# Estimates from a network trained on simulations

According to ML-HSE06 with spin–orbit coupling, the AlGaSb (43.75% Al)/In₀.₅Al₀.₅As₀.₃₇₅P₀.₆₂₅ interface, pseudomorphic on GaAs(001) (remark: this method failed a lab check) has a valence band lineup (first layer measured from the second layer) of 1.44 eV.
At the ML-r2SCAN+rVV10 with HSE06 band edges level, a Pb(111)/AlF₃(112̄0) stack shows a Φ_Bn of 1.10 eV.
According to ML-r²SCAN, a neutral Pd vacancy in YPdBC (P4/nmm) (Pd-rich) has a defect formation enthalpy ΔH_f of 1.88 eV.
At the ML-r²SCAN level, the (112̄0) surface plane of C14 Mn₂Ti shows an E_surf of 2.18 J/m2.
According to ML-r2SCAN+rVV10 with HSE06 band edges, Cmcm CrB(010) on P213 OsSi(100) (remark: this method failed a lab check) has a Φ_Bn of 0.63 eV.
At the ML-r2SCAN with HSE06 band edges level, the Te_Se defect in ordered ZnTe₀.₇₅Se₀.₂₅ (R3m) (at the allowed chemical potentials that minimize its formation energy) (remark: further charges may be stable) shows a formation energy ΔE_f with the Fermi level at the center of the bandgap of -0.13 eV.
At the ML-r2SCAN+rVV10, quasi-harmonic to first order level, Mg3GeO5 (P21/m) shows a r2SCAN-calculated average linear thermal expansivity at room temperature of 9.6 10⁻⁶/K.
According to ML-r²SCAN, the (111) surface plane of Al (P2₁) has an E_surf of 0.93 J/m2.
At the ML-r²SCAN level, CAsOF7 (P21/m) shows an average electron effective mass of 1.39 mₑ.
According to ML-r2SCAN with HSE06's shift, amorphous Zr43Si18S39 (remark: a learned potential made the glass; this method failed a lab check) has a predicted Tauc gap of 2.48 eV.
At the ML-r2SCAN+rVV10 level, the (100) surface of PdTe2O5 (C2/c) shows an ionization potential (IP) of 4.96 eV.
According to ML-r²SCAN, AlAsTe₃ (R3̄) has a modulus of rigidity of 9.5 GPa.
According to ML-HSE, Sr2P2BrClO6 (P21/c) (remark: without LO-TO splitting) has a top zone-centre optical mode of 1222 cm⁻¹.
At the ML-r2SCAN+rVV10 level, triclinic NiO₆V₂ shows an average electron effective mass of 4.6 mₑ.
At the ML-r²SCAN level, an amorphous SiO₂–HfO₂ dielectric stack incorporating a layer of Mo–W–O with cation fractions of 50% Mo and 50% W (remark: a learned potential made the glass; this method failed a lab check; the HfO2 is largely crystalline) shows a shift in threshold voltage of -0.217 V.
According to ML-r²SCAN, Al₄BaGe₂O₁₁ (R3) has an optical dielectric constant of 2.92.
According to ML-HSE, CoFeO₁₂P₄ (C2/c) has an optical dielectric constant of 2.63.
At the ML model of an optimally tuned hybrid with spin-orbit coupling level, B₃Ca₃GaO₉ (R3̄) shows a predicted energy gap of 8.13 eV.
According to ML-r2SCAN+rVV10, AlNiZn (I4/mmm) has a predicted energy gap of 0.00 eV.
According to ML-r²SCAN, the neutral V_Al defect in AgAl₅Ba₅ (P6̄m2) (in the aluminum-rich limit) has a defect formation enthalpy ΔH_f of 1.30 eV.
At the ML-r²SCAN level, the neutral V_N defect in InNTi₄ (P6₃/mmc) (in the nitrogen-rich limit) shows a defect formation enthalpy ΔH_f of 4.55 eV.
According to ML-r2SCAN+rVV10, bilayer GeI2 (remark: this method failed a lab check) has an ideal work of separation of 0.202 J/m2.
According to ML-r²SCAN, a-HfSiO₄ with a Nb₃Zr metal gate (remark: a learned potential made the glass; this method failed a lab check) has an eWF of 3.99 eV.
At the ML-r2SCAN+rVV10 level, BaSnO₃(110) with a LiBr(100) overlayer, coincidence cell 2 (remark: this method failed a lab check) shows a work of separation W_sep of 0.73 J/m2.
At the ML-r2SCAN+rVV10 level, the (310) surface plane of Cd₃OSe₂ (Cmc2₁) shows an E_surf of 0.50 J/m2.
According to ML-HSE, the (001) surface plane of C₆H₄BrClO (P2₁/c) (from the bulk band edges) has an ionization potential (IP) of 6.33 eV.
According to ML-r2SCAN+rVV10, C₆H₁₂FeN₈O₈ (P1̄) has a predicted energy gap of 0.78 eV.
According to ML-r²SCAN, GeMoO₆Pd (P4₂nm) has an average electron effective mass of 2.48 mₑ.
At the ML-r²SCAN level, Co₅Ga₂Ge₂Ni₁₇ (R3) shows a plasma frequency of 3.34 eV.
According to ML-r²SCAN, amorphous Sb62Al38 oxynitride with 27% N (remark: a learned potential made the glass) has a formation energy of -1.72 eV/atom.
According to ML-r²SCAN, the (213̄1) surface plane of OsRu₃Sb₂Ti₃ (R3m) (from the bulk band edges) has an ionization potential (IP) of 3.89 eV.
At the ML-r2SCAN+rVV10 level, N₃O₉Y (P2₁/c) shows an average electron effective mass of 3.9 mₑ.